Estimated by a model fitted to DFT

With ML-estimated r2SCAN+rVV10, we obtain for β′-NbRu (110)/cubic Ge (111) (remark: this method failed a lab check: work of separation) an interface separation energy of 3.21 J m-2.

With ML-estimated r2SCAN+rVV10, we obtain for hexagonal ScTe (10-10)/rhombohedral Sr2NI (0001) (remark: this method failed a lab check: work of separation) an interface separation energy of 0.56 J m-2.

Calculations on Pm-3m NdHg(110) on C2/m TaAs2(10-1) with ML-estimated r2SCAN+rVV10 yield an interface separation energy of 1.99 J m-2.

With ML-estimated r2SCAN+rVV10, we obtain for Pmmn Cu3Al(100) on P63/mmc Cd(0001) an interface separation energy of 1.72 J m-2.

With ML-estimated r2SCAN+rVV10, we obtain for B2 ErMg (110)/cubic HfW2 (100) an interface separation energy of 3.65 J m-2.

With ML-estimated r2SCAN+rVV10, we obtain for orthorhombic TiSi (001)/cubic HfC (100) an interface separation energy of 2.46 J m-2.

Calculations on the CoAl (110)–polar orthorhombic hafnia-structured ZrO2 (210) interface with ML-estimated r2SCAN+rVV10 (remark: this method failed a lab check: a work of adhesion's change between two substrates) yield a work of interfacial separation per unit area of 1.32 J m-2.

With ML-estimated r2SCAN+rVV10, we obtain for hexagonal Sr (0001)/fcc Pt (110) an interface separation energy of 3.84 J m-2.

With ML-estimated r2SCAN+rVV10, we obtain for cubic AuZn (100)/cubic MgAu (111) an interface separation energy of 2.29 J m-2.

With ML-estimated r2SCAN+rVV10, we obtain for fcc Cu (100)/orthorhombic BaAu2P4 (001) (remark: this method failed a lab check: work of separation) an interface separation energy of 2.14 J m-2.

Calculations on hexagonal Re (10-11)/tetragonal W5Si3 (101) with ML-estimated r2SCAN+rVV10 yield an interface separation energy of 5.03 J m-2.

Calculations on Pm-3m ScPt3(100) on Fdd2 PtF4(010) with ML-estimated r2SCAN+rVV10 (remark: this method failed a lab check: work of separation) yield an interface separation energy of 4.29 J m-2.

With ML-estimated r2SCAN+rVV10, we obtain for Fdd2 Sr3P4(110) on P213 ZrOS(100) an interface separation energy of 1.97 J m-2.

Calculations on I4/m Hf5Te4(110) on Pm-3m SrHg(100) with ML-estimated r2SCAN+rVV10 yield an interface separation energy of 1.02 J m-2.

Calculations on P4/nmm ZrSiSe(001) on P63mc MgTe(10-10) with ML-estimated r2SCAN+rVV10 (remark: this method failed a lab check: work of separation) yield an interface separation energy of 0.3 J m-2.

With ML-estimated r2SCAN+rVV10, we obtain for fcc Co (100)/orthorhombic NaAlF4 (010) (remark: this method failed a lab check: work of separation) an interface separation energy of 0.2 J m-2.